# Surrogate-model predictions for materials that may not exist (not calculations)

Formula	Symmetry	Functional	Remark	Magnetic energy difference ΔE = E_other − EFM (lowest-energy other order) [meV per magnetic atom]
BaMgSb3Mo	Pnma	ML-r2SCAN+rVV10	-	-4
FeOs2Ge	P2_1	ML-r²SCAN	-	-23
NiTm2MnO5	Immm	ML-r2SCAN+U	4f moments left out	-73
Al2MnCaO6	C2/m	ML-r2SCAN+U	-	-2